# Approximate values from a learned model for known or invented materials (not calculations)

## Sn₃Ti₂Si (C222₁, No. 20)
ML-r2SCAN results
orientation-averaged linear expansion coefficient α(300 K): 13 ppm/°C

## Ta2CuC (P63/mmc)
ML-r²SCAN, quasi-harmonic to first order results
average linear CTE at room temperature (r2SCAN): 7 ppm/°C